# Properties predicted by machine learning for materials that may not exist

[ML-r2SCAN] tetragonal Sc2Sb (I4/mmm): R(550 nm) = 34.5 %
[ML-r2SCAN+rVV10] orthorhombic Ca5Au2N (Fmmm): R(550 nm) = 37.8 %